ML estimates for known or invented materials (not first-principles results).

Compound, Symmetry, Theory, Result
Sn2Te2Se, R-3m, ML-r2SCAN+rVV10, bulk resistivity × electron mean free path 24.8 ×10⁻¹⁶ Ω m²
Al2Ga2Sb2O9, "Pbam, orthorhombic", ML-DFT-r2SCAN, conduction-band effective mass along c 0.48 m_0
Hf12Ti, "I4/mmm, tetragonal", ML-DFT-r2SCAN, total solar absorptance of an opaque surface 40.8 %
ReV3Zr2, "R-3m, rhombohedral", ML-DFT-r2SCAN, absorption cross section per unit volume of a small sphere in water from 400 to 700 nm 10.1 μm²/μm³
Ca2In4As3O2, I4/mmm, ML-DFT-r2SCAN, universal elastic anisotropy (AU) 0.62
Ba4Sb4As16O51, "P21, monoclinic", ML-DFT-r2SCAN, stiffness coefficient c11 87 GPa
"AlxGa1−xN (x = 0.3125)/In0.1875Al0.125Ga0.6875N heterojunction, strained to Al0.1875Ga0.8125N (10−10)", -, ML-HSE06 + spin-orbit coupling, predicted Eg(first layer) 3.86 eV
Ir3Ti3Ta2, "Pmmm, orthorhombic", ML-DFT-r2SCAN, crystallographic density Dx 14.5 g/cm3